Calculated results with some random noise added

* SiC (F-43m), Na migration by the interstitial mechanism, 3C, charge +1: approximate r²SCAN 3D migration barrier 1.71 eV
* anatase TiO₂, diffusion of interstitial Ge, +4 charge state: approximate r²SCAN 3D migration barrier 1.39 eV
* corundum Al₂O₃, O-vacancy-assisted migration of O-site Cl, +1 charge state: approximate r²SCAN (remark: At the highest saddle the closed shell isn't the lowest electronic state) 2D migration barrier in the (0 0 1) plane 5.15 eV
* rhombohedral YOF, diffusion of interstitial Fe, +1 charge state, unpaired electrons: 3: approximate r²SCAN 2D migration barrier in the (0 0 1) plane 2.96 eV